Properties predicted by machine learning (not first-principles results).

compound & symmetry & system & method & remark & result \\
\hline
Ca3In4Cu6P6 & P4/nmm & - & ML-r2SCAN+rVV10 & - & shear modulus 37.3 GPa \\
PdGa2Se4 & P21/c & - & ML-HSE06 & - & estimated band gap 1.87 eV \\
PdSrAs2 & P4 & - & ML-r²SCAN & - & estimated band gap 0.00 eV \\
PuI2Cl2 & Cmmm & - & ML-r2SCAN+rVV10 & - & hole mass 1.39 m_e \\
LuZn13Pb & P63/mmc & - & ML-r²SCAN & - & shear modulus 40.9 GPa \\
ScSiBO5 & P21/c & B_Sc center & ML-r2SCAN with HSE06 band edges & further charges may be stable & transition level above valence band (+1/0) 1.27 eV \\
amorphous GeTeSe (atomic ratio Ge:Te:Se = 51:16:33) & - & - & ML-r2SCAN with HSE06's shift & a learned potential made the glass; this method failed a lab check & estimated Tauc gap 0.58 eV \\
Pb3ZrTi2O9 & Pmm2 & Y_Pb center & ML-r2SCAN with HSE06 band edges & further charges may be stable & transition level above valence band (+1/0) 2.93 eV \\
CaYCuS3 & P-1 & - & ML-HSE06 with spin-orbit coupling & - & estimated band gap 2.05 eV \\
Pm-3m YMg(100)/R-3 CrCl3(0001) interface & - & - & ML-r2SCAN+rVV10 & this method failed a lab check & work of separation 2.27 J/m² \\
Fm-3m Th(111)/R-3m KPrTe2(10-14) & - & - & ML-r2SCAN+rVV10 with HSE06 band edges & this method failed a lab check; 4f levels left out & electron barrier 0.15 eV \\
monolayer WSSe (S side down) on Sn(100) & - & - & ML-r2SCAN+rVV10 & - & unrelaxed work of separation 0.39 J/m² \\
ML MoSe2/TiSe2 interface & - & - & ML-r2SCAN+rVV10 with HSE06 band edges & this method failed a lab check & electron barrier 1.54 eV \\
AuSb & Fm-3m & - & ML-PBEsol+SOC & - & phonon-limited resistivity at 300 K 10.9 μΩ cm \\
ScRu/AlGaSb2(001) interface & - & - & ML-r²SCAN & - & interface energy -0.33 J/m² \\
ZrRe2B3 & Cmcm & - & ML-r²SCAN & - & phonon-limited resistivity at 300 K 44.2 μΩ cm \\
Zr6Cr2Fe2Rh5 & I4/mmm & - & ML-r²SCAN & - & plasma frequency 3.07 eV \\
Zn2Be8PoTe9 & P1 & interstitial Cl & an ML model of the study of a defect (r2SCAN+rVV10, against HSE06's band edges) & further charges may be stable & defect's formation energy in mid-gap, under the growth that favours it 2.79 eV \\
Y2ReC2 & Pnma & - & ML-r²SCAN & without LO-TO splitting & highest zone-center phonon 808 cm⁻¹ \\
C2/m HgCdO2(100)/Cmc21 K2Se3(100) interface & - & - & ML-r2SCAN+rVV10 & this method failed a lab check & work of separation 0.54 J/m² \\
Mg5SiSb (1 0 2) & P4/mmm & - & ML-r²SCAN & - & work function 3.45 eV \\
YSc3(BO3)4 & P-1 & (100) surface, from the bulk band edges & ML-HSE06 & - & ionization energy 8.22 eV \\
Pb2(BF4)F3 & P-1 & - & ML-r2SCAN+rVV10 & - & bulk modulus 37.6 GPa \\
LaNd3Mg8Ge6O2 (1 0 3) & I4/mmm & - & an ML model of the study of adsorption in HSE06+D4 (starting from r2SCAN's structures) & - & adsorption energy of CO by HSE06+D4 -1.18 eV \\